yeah GaFeRh2 has an ML-estimated elastic stiffness constant C11 of 220 gigapascals